Typical value at room temperature, ML-estimated formation enthalpy of CeO4Ti: -3.6 eV atom⁻¹

Typical value at room temperature, ML-estimated atomic volume Ω of LaMnGe0.9Si0.1: 22 Å^3